formula; space group; system; method; remark; result
YIr3P2; P6/mmm; Ir and Y on each other's sites, charge: 0; ML-r2SCAN meta-GGA; -; E_f (close antisite pair) 4.59 eV
P63/m Ti3Se4(10-10) on P-31m CaSb2O6(11-20); -; -; ML-r2SCAN+rVV10 with HSE06 band edges; this method failed a lab check; φBn 0.70 eV
Na3OCl (110)/AgCu2PS4 (110); -; -; ML-r2SCAN+rVV10; this method failed a lab check; work of interfacial separation 0.65 J/m²
scandium vanadate (ScVO4); I41/amd; vacancy on the oxygen sublattice (v_O); ML-DD-RSH-CAM; further charges may be stable; (0/+) CTL above the VBM 4.51 eV
hexagonal GaN (0001)A/Sb2TeSe2 (0001); -; -; ML-r2SCAN+rVV10; this method failed a lab check; work of interfacial separation 0.94 J/m²
P63mc BeO(10-10) on C2/c Ta2O5(110); -; -; ML-r2SCAN+rVV10 with HSE06 band edges; -; band offset VBM(BeO) − VBM(Ta2O5) -0.69 eV
BaMgSn; Im-3; -; ML-PBEsol+SOC; -; ρ(300 K) 102 μΩ-cm
Li11Al5Te2P2S8; P-4m2; temperature: 300; ML-r2SCAN meta-GGA; -; κL (avg., isotopically pure, 300 K, r2SCAN-BTE) 8.3 W/(m K)
monolayer α-In2Se3 (tetrahedral In down) on Cu(111); -; -; ML-r2SCAN+rVV10; -; unrelaxed separation energy per unit area 0.70 J/m²
Cr3VO6; Cmc21; -; ML-HSE06 hybrid DFT; -; high-frequency dielectric constant 5.45
amorphous Se61Sr39 oxynitride with 12% N; -; -; an ML model of a learned potential; -; ρ 4.05 g/cc
Fe4CoTe; P4/mmm; (110) surface; ML-GGA-PBEsol; -; vacuum work function 4.45 eV
LaDyAl2O6; Pmn21; -; ML-r2SCAN meta-GGA; -; E_form -3.65 eV atom⁻¹
Re3Ru2ZrB9; P63mc; -; ML-r2SCAN meta-GGA; -; predicted energy band gap 0.00 eV
V2Mn3N3(10-2) surface; C2/m; -; ML-r2SCAN meta-GGA; -; vacuum work function 3.63 eV
Pt3Sn (111)/BaO-terminated BaZrO3 (001) (cubic perovskite structure) interface; -; -; ML-r2SCAN+rVV10 with HSE06 band edges; -; φBn 2.23 eV
melt-quenched amorphous aluminum bismuth oxide (Bi/(Al+Bi) = 0.49); -; -; ML-r2SCAN with HSE06's shift; "a learned potential made the glass; this method failed a lab check"; predicted band gap energy by the Tauc method 3.62 eV
a-Nb–La–Sb (92 at.% Nb, 4 at.% La and 4 at.% Sb); -; -; ML-r2SCAN+rVV10; a learned potential made the glass; Young's modulus E 92 GPa
ThRuPbAu2O8; P-1; -; ML-r2SCAN+rVV10; -; bulk elastic modulus 98 GPa
La3PaS7; Pnna; neutral vacancy on the sulfur sublattice (V_S), S-rich; ML-r2SCANh; -; E_form 3.26 eV
Ga2AsP/a-Ga0.9Mg0.1O1.45 interface; -; -; ML-r2SCAN with hybrid band edges; "a learned potential made the glass; this method failed a lab check"; band offset CBM(Ga0.9Mg0.1O1.45) − CBM(Ga2AsP) -0.36 eV
interface between crystalline Os3ZrN4 and a-HfO2; -; -; ML-r2SCAN meta-GGA; "a learned potential made the glass; this method failed a lab check"; metal gate effective work function 4.47 eV
amorphous Fe47Co44Nb9; -; -; ML-r2SCAN meta-GGA; a learned potential made the glass; formation energy per atom 0.08 eV atom⁻¹
SrRbP3O9; P-1; -; ML-r2SCAN meta-GGA; -; effective mass of electrons 0.52 m_0
In0.125Al0.3125Ga0.5625N/InxGa1−xN (x = 0.25) heterojunction grown on GaN(10−10); -; -; ML-HSE06+SOC; this method failed a lab check; band offset VBM(In0.125Al0.3125Ga0.5625N) − VBM(In0.25Ga0.75N) -0.32 eV
Hg8Cd7CaO16; C2/m; -; ML-GGA-PBEsol; -; predicted energy band gap 0.69 eV
AlN (000-1) covered by Rh2Si; -; -; ML-r2SCAN meta-GGA; -; interfacial energy 2.20 J/m²
BaIr2MgSi(110) surface; P4/nmm; -; ML-r2SCAN meta-GGA; -; surface energy σ 1.02 J/m²
NdHo3GeSe6S2; I-42m; -; ML-r2SCAN meta-GGA; -; high-frequency dielectric constant 8.0
melt-quenched amorphous Bi–Sn–Te (21 at.% Bi, 9 at.% Sn and 70 at.% Te); -; -; ML-r2SCAN+rVV10; a learned potential made the glass; formation energy per atom -0.05 eV atom⁻¹
Ta2Te; P4/nmm; (112) surface; ML-r2SCAN+rVV10; -; vacuum work function 3.84 eV
YAsSe3; R3m; -; ML-r2SCAN and r2SCAN+rVV10; -; high-frequency dielectric constant 12.4